# Machine-learning estimates for known or invented materials

We ran ML-r2SCAN on a-Si–La–Al–Ta–O (22.9 at.% Si, 5.6 at.% La, 4.5 at.% Al, 1.7 at.% Ta and 65.3 at.% O) (remark: a learned potential made the glass) and found that its formation energy is -3.08 eV/atom.
We ran ML-r2SCAN+D3 on a-CaSbS (atomic ratio Ca:Sb:S = 20:23:57) (remark: a learned potential made the glass) and found that its formation energy is -0.78 eV/atom.
We ran ML-r2SCAN on a-Si–Al–Hf–O (22.8 at.% Si, 7.6 at.% Al, 4.2 at.% Hf and 65.4 at.% O) (remark: a learned potential made the glass) and found that its formation energy is -2.98 eV/atom.
We ran ML-r2SCAN on amorphous Sr41Si34Al15Ti10 oxide (remark: a learned potential made the glass) and found that its formation energy is -3.19 eV/atom.